Estimates, from a fitted model

# ML-estimated static dielectric constant; ML-estimated high-frequency dielectric constant
BrH6InO4 (space group C2/c) 6.8 2.7
Ca2MgMoO6 (space group P21/c) 19.8 4.3
Ba3MoO6 29.9 4.3
Sr4TbB3O10 10.6 3.0
TbTiNbO6 28.3 4.9
iodine(III) fluoride (IF3) (space group P21/c) 5.1 2.9
Sr2CaGe2O7 10.4 3.0
Mn2.2Cd0.8TeO6 15.0 4.0
NiBi2O4 (space group P4/ncc) 19.0 5.3
LaTmFe2O6 29.5 5.3
ErTiTaS6 (space group Pbcn) 32.7 11
SrAs0.99P0.01H5O6 7.2 2.6
NaLiO 9.3 2.6
Sr5NdB3As2O16 11.0 3.1
La2MgIn2O7 20.3 4.0
BaTm2CdO5 18.0 4.1
Ca4Nb2O9 17.2 4.1
Sr2ZnI2O2 9.2 4.0
FeMnSeO 13.7 6.6
YbBiO3 30.2 5.0
NbO6SmTi 33.5 4.9
PrBi2Br0.9I0.1O4 (space group P4/mmm) 24.3 5.6
Cu3B4Co2S11 10.1 7.6
MgTa2TiO8 27.5 4.7
La2Ho3Ga3O12 (space group Ia-3d) 14.1 3.7
Sr3LiTi3ClO13 26.2 3.7
NaKMoO4 6.1 2.8
La9Bi3W2O24 29.1 4.7
Eu2Al6Cu5O16 14.8 4.7
cupric iodide (CuI2) 7.9 6.9
Ca12B14O33 (space group I-43d) 7.4 2.6
Al2Cu3O6 10.5 4.9